Approximate values from a learned model for materials that may not exist (not calculations):

We ran ML-r²SCAN+rVV10 on amorphous Ni57Ca43 oxynitride with 62% N (remark: a learned potential made the glass) and found that its Young's modulus is 78 GPa.
We ran ML-r²SCAN+rVV10 on amorphous antimony-tellurium-selenium (53 at.% Sb, 25 at.% Te and 22 at.% Se) (remark: a learned potential made the glass) and found that its Young's modulus is 23.1 GPa.
We ran ML-r²SCAN+rVV10 on amorphous germanium-boron-tellurium-selenium (27 at.% Ge, 21 at.% B, 17 at.% Te and 35 at.% Se) (remark: a learned potential made the glass) and found that its Young's modulus is 29.2 GPa.
We ran ML-r²SCAN+rVV10 on amorphous Ta42La30Nb28 oxide (remark: a learned potential made the glass) and found that its Young's modulus is 79 GPa.
We ran ML-r²SCAN+rVV10 on a-Hf-La-Y-O (cation ratio Hf:La:Y = 60:23:17) (remark: a learned potential made the glass) and found that its Young's modulus is 121 GPa.
We ran ML-r²SCAN+rVV10 on amorphous titanium-zirconium-germanium-selenium (4 at.% Ti, 3 at.% Zr, 6 at.% Ge and 87 at.% Se) (remark: a learned potential made the glass) and found that its Young's modulus is 13.8 GPa.
When a-Mg₂₉.₃Ta₁₅.₈O₂₇.₅N₂₇.₅ is calculated with ML-r²SCAN+rVV10 (remark: a learned potential made the glass), the Young's modulus is 134 GPa.
We ran ML-r²SCAN+rVV10 on amorphous Al44Zr34Si22 oxide (remark: a learned potential made the glass) and found that its Young's modulus is 121 GPa.
When amorphous Fe73Co11P16 is calculated with ML-DFT-r2SCAN (remark: a learned potential made the glass; the modulus is about 15% above a fully relaxed glass's), the Young's modulus is 149 GPa.
We ran ML-r²SCAN+rVV10 on amorphous Si68B32 oxynitride with 25% N (remark: a learned potential made the glass) and found that its Young's modulus is 81 GPa.
When a-Ga₂₆.₇B₁₈.₆O₂₈.₅N₂₆.₃ is calculated with ML-r²SCAN+rVV10 (remark: a learned potential made the glass), the Young's modulus is 112 GPa.
We ran ML-r²SCAN+rVV10 on a-Si₃₁.₉Ba₇.₅O₃₉.₄N₂₁.₂ (remark: a learned potential made the glass) and found that its Young's modulus is 90 GPa.
When amorphous Ge23Ga5Se44Te28 is calculated with ML-r²SCAN+rVV10 (remark: a learned potential made the glass), the Young's modulus is 18.5 GPa.
When tungsten-nickel-molybdenum-boron amorphous alloy (40 at.% W, 18 at.% Ni, 17 at.% Mo and 25 at.% B) is calculated with ML-DFT-r2SCAN (remark: a learned potential made the glass; the modulus is about 15% above a fully relaxed glass's), the Young's modulus is 244 GPa.
When a-Si-Al-Y-O (cation ratio Si:Al:Y = 50:37:13) is calculated with ML-r²SCAN+rVV10 (remark: a learned potential made the glass), the Young's modulus is 90 GPa.
When a-P₂₂.₄Mg₁₃.₂O₅₄.₇N₉.₇ is calculated with ML-r²SCAN+rVV10 (remark: a learned potential made the glass), the Young's modulus is 80 GPa.
When amorphous La42Si42Ca16 oxide is calculated with ML-r²SCAN+rVV10 (remark: a learned potential made the glass), the Young's modulus is 76 GPa.
When amorphous Zn39In37Sn24 oxide is calculated with ML-r²SCAN+rVV10 (remark: a learned potential made the glass), the Young's modulus is 109 GPa.
We ran ML-r²SCAN+rVV10 on a-ITZO (Zn:In:Sn = 68:23:9) (remark: a learned potential made the glass) and found that its Young's modulus is 101 GPa.
When amorphous nickel-zirconium-nitrogen (54 at.% Ni, 32 at.% Zr and 14 at.% N) is calculated with ML-DFT-r2SCAN (remark: a learned potential made the glass; the modulus is about 15% above a fully relaxed glass's), the Young's modulus is 122 GPa.
We ran ML-r²SCAN+rVV10 on a-B₂₀.₉Si₂₀.₁O₃₄.₃N₂₄.₈ (remark: a learned potential made the glass) and found that its Young's modulus is 91 GPa.
We ran ML-r²SCAN+rVV10 on a-Zr-La-Ta-O (cation ratio Zr:La:Ta = 69:16:15) (remark: a learned potential made the glass) and found that its Young's modulus is 121 GPa.
We ran ML-r²SCAN+rVV10 on a-Si₃₀.₉La₈.₇O₃₁.₄N₂₉ (remark: a learned potential made the glass) and found that its Young's modulus is 123 GPa.
When a-Zr-Ba-Ti-O (cation ratio Zr:Ba:Ti = 66:21:13) is calculated with ML-r²SCAN+rVV10 (remark: a learned potential made the glass), the Young's modulus is 99 GPa.